AgMg(110) on LiF(001) (rock salt structure) by ML-r2SCAN+rVV10 (remark: this method failed a lab check) => W_adh (upper limit 2 × metal surface energy) 0.334 J/m^2
Co(0001)/SnO(001) interface by ML-r2SCAN+rVV10 (remark: this method failed a lab check) => W_adh (upper limit 2 × metal surface energy) 1.46 J/m^2
Bi(0001)/MgF2(100) interface by ML-r2SCAN+rVV10 (remark: this method failed a lab check) => W_adh (upper limit 2 × metal surface energy) 0.202 J/m^2
Cu(001) on Mo2C(110) (ζ-Fe2N structure) by ML-r2SCAN+rVV10 (remark: this method failed a lab check) => W_adh (upper limit 2 × metal surface energy) 3.52 J/m^2
Re(0001)/NiGe(210) interface by ML-r2SCAN+rVV10 (remark: this method failed a lab check) => W_adh (upper limit 2 × metal surface energy) 3.34 J/m^2
Sb(0001) on CaF2(110) (fluorite structure) by ML-r2SCAN+rVV10 (remark: this method failed a lab check) => W_adh (upper limit 2 × metal surface energy) 0.249 J/m^2
Na(110) on ZnO(11−20) (wurtzite structure) by ML-r2SCAN+rVV10 (remark: this method failed a lab check) => W_adh (upper limit 2 × metal surface energy) 0.56 J/m^2
Li(110)/Sr-terminated SrSnO3(010) interface by ML-r2SCAN+rVV10 (remark: this method failed a lab check) => W_adh (upper limit 2 × metal surface energy) 0.97 J/m^2
Pb(111)/Ta3N5(110) interface by ML-r2SCAN+rVV10 (remark: this method failed a lab check) => W_adh (upper limit 2 × metal surface energy) 0.69 J/m^2
Ir(111)/RuO2(110) interface by ML-r2SCAN+rVV10 (remark: this method failed a lab check) => W_adh (upper limit 2 × metal surface energy) 2.07 J/m^2
Re(0001) on MoB(112) (α-MoB structure) by ML-r2SCAN+rVV10 (remark: this method failed a lab check) => W_adh (upper limit 2 × metal surface energy) 5.1 J/m^2
Nb(110)/GaPO4(01−12) interface by ML-r2SCAN+rVV10 (remark: this method failed a lab check) => W_adh (upper limit 2 × metal surface energy) 2.10 J/m^2
Al(001)/BaF2(111) interface by ML-r2SCAN+rVV10 (remark: this method failed a lab check) => W_adh (upper limit 2 × metal surface energy) 0.463 J/m^2
Pt3Sn(111)/YB6(111) interface by ML-r2SCAN+rVV10 (remark: this method failed a lab check) => W_adh (upper limit 2 × metal surface energy) 2.21 J/m^2
Rh(111) on LaAlO3(10−14) (rhombohedral perovskite structure) by ML-r2SCAN+rVV10 (remark: this method failed a lab check) => W_adh (upper limit 2 × metal surface energy) 1.46 J/m^2
Ag(111) on Mg-ended KMgF3(001) (cubic perovskite structure) by ML-r2SCAN+rVV10 (remark: this method failed a lab check) => W_adh (upper limit 2 × metal surface energy) 0.444 J/m^2
Ru(0001)/NaTaO3(010) interface by ML-r2SCAN+rVV10 (remark: this method failed a lab check) => W_adh (upper limit 2 × metal surface energy) 0.80 J/m^2
CuAu(101) on ZrC(110) (rock salt structure) by ML-r2SCAN+rVV10 (remark: this method failed a lab check) => W_adh (upper limit 2 × metal surface energy) 2.75 J/m^2
Sb(0001) on Pd-ended PdCoO2(0001) (delafossite structure) by ML-r2SCAN+rVV10 (remark: this method failed a lab check) => W_adh (upper limit 2 × metal surface energy) 0.64 J/m^2
Cu(001)/Si-terminated La2SiO5(010) interface by ML-r2SCAN+rVV10 (remark: this method failed a lab check) => W_adh (upper limit 2 × metal surface energy) 0.90 J/m^2
Pd(001) on Ca-ended CaTiO3(010) (orthorhombic perovskite structure) by ML-r2SCAN+rVV10 (remark: this method failed a lab check) => W_adh (upper limit 2 × metal surface energy) 1.22 J/m^2
Mo(110) on TiSi2(010) (C54 structure) by ML-r2SCAN+rVV10 (remark: this method failed a lab check) => W_adh (upper limit 2 × metal surface energy) 4.33 J/m^2
Zn(0001)/C54-type TiSi2(001) interface by ML-r2SCAN+rVV10 (remark: this method failed a lab check) => W_adh (upper limit 2 × metal surface energy) 1.13 J/m^2
Zn(0001) on Ca-ended CaSnO3(010) (orthorhombic perovskite structure) by ML-r2SCAN+rVV10 (remark: this method failed a lab check) => W_adh (upper limit 2 × metal surface energy) 0.74 J/m^2
In(101)/Y-terminated YB2(11−21) interface by ML-r2SCAN+rVV10 (remark: this method failed a lab check) => W_adh (upper limit 2 × metal surface energy) 1.04 J/m^2
Ga(010)/V2C(111) interface by ML-r2SCAN+rVV10 (remark: this method failed a lab check) => W_adh (upper limit 2 × metal surface energy) 2.59 J/m^2
Li(110) on RuO2(100) (rutile structure) by ML-r2SCAN+rVV10 (remark: this method failed a lab check) => W_adh (upper limit 2 × metal surface energy) 1.29 J/m^2
Ta(110)/RuB2(110) interface by ML-r2SCAN+rVV10 (remark: this method failed a lab check) => W_adh (upper limit 2 × metal surface energy) 5.3 J/m^2
Al3Sc(111) on TeO2(101) (paratellurite structure) by ML-r2SCAN+rVV10 (remark: this method failed a lab check) => W_adh (upper limit 2 × metal surface energy) 1.77 J/m^2
TiN(001)/tetragonal zirconia-type HfO2(001) interface by ML-r2SCAN+rVV10 (remark: this method failed a lab check) => W_adh (upper limit 2 × metal surface energy) 1.09 J/m^2
Ag(001)/NbN(110) interface by ML-r2SCAN+rVV10 (remark: this method failed a lab check) => W_adh (upper limit 2 × metal surface energy) 2.06 J/m^2
Ba(110)/Nb2O5(100) interface by ML-r2SCAN+rVV10 (remark: this method failed a lab check) => W_adh (upper limit 2 × metal surface energy) 0.86 J/m^2